Estimates for ideal, clean interfaces

ML-predicted r2SCAN+rVV10 gives Im-3m Li(110) on Pbam Y4C5(110) a work of separation of 1.4 J m-2.

ML-predicted r2SCAN+rVV10 gives face-centered cubic Au (111)/antifluorite K2Te (111) (remark: this method failed a lab check: work of separation) a work of separation of 0.5 J m-2.

ML-predicted r2SCAN+rVV10 predicts that hexagonal SrAg5 (10-10)/hexagonal InGaO3 (0001) (remark: this method failed a lab check: work of separation) has a work of separation of 2 J m-2.

ML-predicted r2SCAN+rVV10 predicts that Mn5Si3-type Ti5Si3 (0001)/hexagonal TlInS2 (0001) (remark: this method failed a lab check: work of separation) has a work of separation of 1.4 J m-2.